Estimated by a model fitted to DFT

compound	case	functional	energy released by the reaction Nb_Ga(+1) + Li_i(+1) → Nb_Ga–Li_i(+2) [eV]
monoclinic Ga2O3	Nb on Ga's site next to interstitial Li	ML-estimated HSE06	-0.35